ML estimates for real and hypothetical materials

[ML-DFT-r2SCAN] amorphous ScSiZrON (28.2 at.% Sc, 8.9 at.% Si, 3.2 at.% Zr, 45.9 at.% O and 13.7 at.% N) (remark: a learned potential made the glass): static dielectric constant = 18.1
[ML-DFT-r2SCAN] amorphous Se-Ga-Ge-Te (27 at.% Ga, 23 at.% Ge and 13 at.% Te, balance Se) (remark: a learned potential made the glass): static dielectric constant = 16.7
[ML-DFT-r2SCAN] amorphous As-Te-Ga-Sb (24 at.% Te, 16 at.% Ga and 13 at.% Sb, balance As) (remark: a learned potential made the glass): static dielectric constant = 23.9
[ML-DFT-r2SCAN] amorphous Y69Zr20Co7Hf4 oxide (remark: a learned potential made the glass): static dielectric constant = 20.0
[ML-DFT-r2SCAN] amorphous phosphorus aluminum oxide (Al/(P+Al) = 0.39) (remark: a learned potential made the glass): static dielectric constant = 4.66
[ML-DFT-r2SCAN] amorphous In-As-Te (31 at.% As and 22 at.% Te, balance In) (remark: a learned potential made the glass): static dielectric constant = 25.6
[ML-DFT-r2SCAN] amorphous Si65Ga35 oxide (remark: a learned potential made the glass): static dielectric constant = 5.45
[ML-DFT-r2SCAN] amorphous HfSiON (19.5 at.% Hf, 17.3 at.% Si, 43 at.% O and 20.3 at.% N) (remark: a learned potential made the glass): static dielectric constant = 13.2